Q: What does ML-r2SCAN+rVV10 give for a (011̄3) slab of Ti₂C (titanium carbide) [P3̄m1]?
A: The surface energy is 2.38 J/m2.

Task: estimate the ML-r²SCAN result for Os3Pt on amorphous ZrO2 (remark: a learned potential made the glass).
Answer: unrelaxed work of separation 2.03 J/m²